Estimates, from a fitted model

# ML-estimated band-gap energy [electron volts]; ML-estimated incompressibility [GPa]
I₃O: 1.34 10.9
Cu₃Te₂Au: 0.61 61
YGe₂PO₈: 5.98 147
Na2TiAg2S4: 2.07 33.5
Zn₂NCl₀.₉₅F₀.₀₅: 3.24 74
KMg2BF2O3: 7.72 52
LiSmTe2: 1.62 33.3
Cd₀.₃Cu₀.₇I₂: 2.46 18.7
CsB0.2N0.8Se3: 1.99 12.7
Rb2NaEuCl6: 3.05 20.6
AlFe₂Nb₂O₁₁: 2.14 145
B₀.₈Pb₀.₂: 1.28 129
C₀.₀₆Ge₀.₉₄: 0.59 82
BeSn₂F₆: 4.86 15.5
TmHSeO₅: 4.92 78
SrH₂O₂ (C2/c): 6.12 32.7
MnIr2H4NO8: 2.05 62
WSe₁.₅₆₈S₀.₃₉₂Te₀.₀₂: 1.73 53
BaPrAgS₃: 2.45 53
BiSCl0.38I0.62: 1.66 26.1
Ba₂ZnSbAs: 0.81 36.5
O₀.₀₆S₀.₉₄F₆: 8.52 5.6
Ba7Sr2Te5O20: 3.62 54
Ba₂Ge₀.₂Si₀.₈As₄S₁₀ (P4₂/mbc): 2.48 26.4